Estimates, from a fitted model

# ML-estimated zero-frequency dielectric constant; ML-estimated highest optical phonon frequency [cm⁻¹]; ML-estimated polycrystalline bulk modulus [GPa]; ML-estimated band gap [electron-volts]; ML-estimated atomic volume [Å³]
NbPS5: 7.8, 660, 15, 1.9, 24.3
BaPt(PbO3)3: 17.3, 650, 100, 1.5, 14.96
MnCoTeCl2O3: 8.4, 680, 36, 3.4, 17.95
Ba0.66Ca0.34HfO3: 35.2, 780, 160, 5.5, 14.06
ZnSi0.95Ge0.05P2: 11.2, 500, 90, 2.1, 19.08
Eu3GdS6: 16.1, 320, 75, 1.5, 22.9
TlScBNb2HO9: 32.5, 1800, 100, 3.4, 12.43
TiAlSbO6: 20.0, 860, 210, 3.5, 10.30
Zn4Sb2O9: 12.2, 770, 160, 3.5, 11.39
CsReB2O7: 6.8, 1500, 29, 3.0, 15.11
ZnTiN2: 18.7, 770, 160, 2.5, 11.85
LaCa3Nb3O12 (R-3, No. 148): 33.5, 840, 130, 4.3, 13.04
KGdInFeO5: 17.7, 680, 120, 2.2, 13.69
Zn2CdH4C6Br6O8: 4.74, 2800, 12, 4.0, 18.62
Sr3.9Ca0.1BaTa4O15: 34.4, 890, 130, 4.3, 13.76
InGeTaO6: 21.9, 870, 200, 4.2, 11.41
RbCrAlZnF9: 5.8, 690, 62, 4.9, 13.10
F: 2.82, 1100, 4.0, 6.1, 15.15
V12WO33: 21.9, 1000, 77, 2.1, 13.02
Al2Sm2CaO7: 18.4, 750, 170, 5.8, 11.19
ZrH6N2O10: 6.1, 3300, 21, 4.6, 10.07
Ba2Ca2P2O: 28.3, 380, 53, 1.4, 25.8
Ba3In2IrO8: 17.4, 690, 130, 1.0, 14.86
Sr2CuSi2O7: 7.9, 1000, 100, 3.2, 13.82